The (010) surface of NbIn6Ag (Cmmm) was studied in ML-DFT-r2SCAN, where its work function equals 4.08 eV.

cubic beryllium sulfide (110) deposited on antifluorite diiridium phosphide (100) was studied in ML-r²SCAN+rVV10 (remark: this method failed a lab check), where its interface separation energy equals 2.29 J m⁻².

Cs2Pr2Cr2I3 (P4/nmm) was studied in ML-r²SCAN+D4, where its ΔE_f equals -0.90 eV atom⁻¹.

Within ML-r²SCAN+rVV10, Fm-3m SrSe(100) on Fm-3m NdN(100) (remark: this method failed a lab check) is found to have an interface separation energy of 0.52 J m⁻².